Values estimated by a neural network for real and hypothetical materials

When the tetragonal PbO$_{2}$ (100) surface (No. 136) is calculated with ML-DFT-r2SCAN, the predicted surface gap is 0.02 eV.
When trigonal Mg$_{10}$Ti$_{28}$Al$_{11}$Si$_{7}$ (No. 147) is calculated with ML-DFT-r2SCAN, the optical reflectivity R at 450 nm is 50.5 %.
We ran ML-HSE06+D3 on monoclinic LaInTe$_{2}$P$_{2}$ (No. 5) and found that its V/N is 27.1 Å3/atom.
When monoclinic P$_{12}$H$_{8}$Ga$_{2}$N$_{4}$S$_{3}$ (No. 13) is calculated with ML-r2SCAN + SOC, the valence-band spin splitting Δ$_{v}$ is 0.00 meV.
We ran ML-DFT-r2SCAN on monoclinic Sc$_{4}$Mg$_{3}$Bi (No. 12) and found that its density of states at the Fermi level is 0.75 per eV per atom.
When monoclinic Mg$_{5}$V$_{4}$Ni$_{10}$P$_{6}$O$_{40}$ (No. 4) (at a temperature of 300 K) is calculated with ML-DFT-r2SCAN, the volumetric heat capacity at constant volume is 2.63 MJ/(m³ K).
When cubic Y$_{6}$ScSe$_{8}$ (No. 225) is calculated with ML-r2SCAN+rVV10, the optical reflectivity R at 633 nm is 26.9 %.
We ran ML-DFT-r2SCAN on orthorhombic InAlSnO$_{5}$ (No. 58) and found that its r2SCAN band gap without spin-orbit coupling is 2.60 eV.